These calculated values have been blurred a little, so none is exact

silicon, diffusion of silicon-site bismuth via silicon vacancies, q = -1, unpaired electrons: 2 / approximate r2SCAN (remark: If the spin changes on the way, to 0 unpaired electrons, the barrier in r2SCAN could be as low as 1.65 eV; If the spin changes on the way, to 0 unpaired electrons, the barrier in HSE06 could be as low as 1.52 eV) / three-dimensional migration energy 1.92 eV
orthorhombic hafnia [Pca21, No. 29], vacancy–scandium defect pair (v(O)–Sc(Hf)) / approximate HSE06 / pairing energy for (Sc(Hf)-v(O))^0 from Sc(Hf)^1- + v(O)^1+ (> 0 is attractive) 0.87 eV
aluminum nitride, zirconium–germanium defect pair (Zr(Al)–Ge(Al)) / approximate HSE06 / (1-/0) defect level above the top of the valence band 4.59 eV
cadmium telluride, indium–silver defect pair (In(Cd)–Ag(Cd)) / approximate HSE06 / pairing energy for (Ag(Cd)-In(Cd))^0 from Ag(Cd)^1- + In(Cd)^1+ (> 0 is attractive) 0.34 eV
quartz (silicon dioxide) [P3221, No. 154], vacancy–carbon defect pair (v(O)–C(O)) / approximate HSE06 (remark: the host may rearrange around C_O–v_O(+4); C_O–v_O(+4) may not be converged; C_O–v_O(+2) has rearranged away from the named sites; the host may rearrange around C_O–v_O(+2); a lower state of C_O–v_O(+2) may be missing; C_O–v_O(+2) may not be converged) / (2+/4+) defect level above the top of the valence band 0.46 eV
indium(III) phosphide, vacancy–nitrogen defect pair (v(In)–N(P)) / approximate HSE06 (remark: the host may rearrange around N_P–v_In(+5); N_P–v_In(+3) can rearrange into a lower defect; the host may rearrange around N_P–v_In(+3); N_P–v_In can rearrange into a lower defect; at or just beyond a band edge in HSE06) / (3+/5+) defect level above the top of the valence band -0.09 eV
tetragonal STO [I4/mcm, No. 140], fluorine–aluminum defect pair (F(O)–Al(Ti)) / approximate HSE06 (remark: sensitive to the host's soft mode; the perfect host can distort, which the reference lacks) / pairing energy for Fermi level at the host's own trapped hole's level (> 0 is attractive) 0.05 eV
beta-silicon nitride [P63/m, No. 176], silicon–nitrogen divacancy (v(Si)–v(N)) / approximate HSE06 (remark: v_Si can rearrange into a lower defect) / pairing energy for (v(N)-v(Si))^0 from v(N)^1+ + v(Si)^1- (> 0 is attractive) 3.6 eV
h-boron nitride [P63/mmc, No. 194], vacancy–aluminum defect pair (v(N)–Al(B)) / approximate HSE06 / (0/1+) defect level above the top of the valence band 2.85 eV
α-aluminum oxide, magnesium–lanthanum defect pair (Mg(Al)–La(Al)) / approximate HSE06 / pairing energy for n-type limit, E_F = E_c (> 0 is attractive) 0.4 eV
diamond-cubic Ge [Fd-3m], vacancy of Ge next to interstitial O / approximate HSE06 / pairing energy for (v(Ge)-O(i))^2- from v(Ge)^2- + O(i)^0 (> 0 is attractive) 1.13 eV
gallium(III) arsenide, diffusion of gallium-site hafnium via gallium vacancies, q = -2 / approximate r2SCAN / three-dimensional migration energy 1.87 eV
4H-silicon carbide, silicon divacancy (v(Si)–v(Si)) / approximate HSE06 (remark: v_Si–v_Si(-2) can rearrange into a lower defect; v_Si can rearrange into a lower defect) / pairing energy for (v(Si)-v(Si))^2- from v(Si)^1- + v(Si)^1- (> 0 is attractive) -0.9 eV
zircon-type ZrSiO4 [I41/amd, No. 141], lanthanum diffusing interstitially, q = +3 / approximate r2SCAN (remark: In r2SCAN a form with the displaced host atom further from the guest, or the host further rearranged, lies up to 0.2 eV below the lowest compact form) / migration barrier along [0 0 1] 1.68 eV
monoclinic ordered Hf0.5Zr0.5O2 [Pc, No. 7], tantalum–gallium defect pair (Ta(Hf)–Ga(Hf)), modeled as an ordered alloy / approximate HSE06 / pairing energy for neutral defects (> 0 is attractive) 4.48 eV
bixbyite indium(III) oxide, tungsten–carbon defect pair (W(In)–C(O)) / approximate HSE06 (remark: C_O–W_In(+7) has rearranged away from the named sites; the host may rearrange around C_O–W_In(+7); C_O–W_In(+7) may not be converged; the host may rearrange around C_O(+4); a level of C_O–W_In may be missing) / pairing energy for (C(O)-W(In))^7+ from C(O)^4+ + W(In)^3+ (> 0 is attractive) -3.5 eV
cubic calcium fluoride [Fm-3m, No. 225], vacancy–oxygen defect pair (v(F)–O(F)) / approximate HSE06 / (0/1+) defect level above the top of the valence band 4.48 eV
rhombohedral LAO, vacancy–magnesium defect pair (v(Al)–Mg(Al)) / approximate HSE06 (remark: the host may rearrange around Mg_Al–v_Al(+2); the host may rearrange around v_Al(+2); a lower state of v_Al(+2) may be missing) / pairing energy for (Mg(Al)-v(Al))^2+ from Mg(Al)^0 + v(Al)^2+ (> 0 is attractive) 0.9 eV
wurtzite GaN [P63mc], F on N's site next to a vacancy of Ga / approximate HSE06 / (0/1+) defect level above the top of the valence band 1.1 eV
rutile germania [P42/mnm, No. 136], hydrogen–vacancy defect pair (H(i)–v(Ge)) / approximate HSE06 (remark: the host may rearrange around v_Ge–H_i(0); v_Ge–H_i can rearrange into a lower defect; the host may rearrange around v_Ge(-1); v_Ge can rearrange into a lower defect) / pairing energy for (v(Ge)-H(i))^0 from v(Ge)^1- + H(i)^1+ (> 0 is attractive) 2.66 eV
baddeleyite (zirconium dioxide), titanium–nitrogen defect pair (Ti(Zr)–N(O)) / approximate HSE06 (remark: N_O–Ti_Zr(+7) may not be converged; the host may rearrange around Ti_Zr(+2)) / pairing energy for Fermi level at the host's own trapped hole's level (> 0 is attractive) 0.96 eV
magnesia, vacancy–lithium defect pair (v(O)–Li(Mg)) / approximate HSE06 / (0/1+) defect level above the top of the valence band 3.01 eV
zinc(II) oxide, vacancy–lithium defect pair (v(Zn)–Li(Zn)) / approximate HSE06 / (3-/2-) defect level above the top of the valence band 2.18 eV
2H-MoS2 [P63/mmc], F on S's site next to Re on Mo's site / approximate HSE06 (remark: the donor level of Re_Mo is probably too deep) / pairing energy for (F(S)-Re(Mo))^0 from F(S)^0 + Re(Mo)^0 (> 0 is attractive) 0.55 eV